Source of all values: a machine-learned model estimating the named method's output, not calculations or measurements. Some random noise has been added.

When the H interstitial at the boundary between Si(111) and a film of Zr (remark: an idealized interface) is treated with surrogate DFT-r2SCAN, the interfacial dopant segregation energy is -2.37 eV.
Note that the surrogate DFT-HSE06 Eb (positive if bound) for neutral pair from neutral constituents for Cl on O's site next to interstitial Na in Si2N2O (Cmc21) is -0.2 eV.
The short answer is that the surrogate DFT-HSE06 pair binding energy (energy released on pairing) for neutral defects for a gallium–lithium defect pair (Ga_Ge–Li_Ge) in zinc-blende Si0.5Ge0.5 (F-43m, #216, ordered alloy) is 0.7 eV.
Method: surrogate r2SCAN+rVV10; property: relaxed work of separation (cost per unit area of detaching the film, with the impurity on the more favourable face); structure: the Ca(111)/C-terminated WC(0001) interface with S at a coverage of 1.29 ML (remark: this method has passed no lab check, and failed one on pairs that react); value: 0.5 J/m².
Within the surrogate DFT-r2SCAN approximation, the segregation energy (minimum dopant energy over interface sites minus its energy within the semiconductor) for the HfB₂/Si(001) heterointerface hosting one B atom in an interstitial position (remark: an idealized interface) takes the value -3.7 eV.
